According to ML-DFT (r2SCAN), Co5Ga3 [Pbam] has an elastic stiffness C11 of 278 GPa.
At the ML-DFT (r2SCAN) level, BiGaP₂S₆ [P2₁/m, #11] shows an elastic stiffness C11 of 41 GPa.
At the ML-DFT (r2SCAN) level, Cs2NaGdF6 [Fm-3m] shows an elastic stiffness C11 of 69 GPa.
According to ML-DFT (r2SCAN), FrCsNa2Ce2F12 [P-1] has an elastic stiffness C11 of 53 GPa.
According to ML-r2SCAN+rVV10, Be₂P₂Se₆ [P2₁/c, #14] has an elastic stiffness C11 of 60 GPa.
At the ML-r2SCAN+rVV10 level, AgTeI [C2/c, #15] shows an elastic stiffness C11 of 40 GPa.
According to ML-DFT (r2SCAN), PuNi [P2₁/m, #11] has an elastic stiffness C11 of 105 GPa.
At the ML-DFT (r2SCAN) level, Fr₂SiO₃ [Cmc2₁, #36] shows an elastic stiffness C11 of 68 GPa.
At the ML-DFT (r2SCAN) level, Sc₈In₃AsC₄ [P3̄1m, #162] shows an elastic stiffness C11 of 193 GPa.
According to ML-DFT (r2SCAN), MgAg₆F₈ [P1̄, #2] has an elastic stiffness C11 of 95 GPa.
At the ML-DFT (r2SCAN) level, Y₂Co₃Ni [R3̄m, #166] shows an elastic stiffness C11 of 184 GPa.
According to ML-DFT (r2SCAN), HfCoNi₃ [Cmcm, #63] has an elastic stiffness C11 of 309 GPa.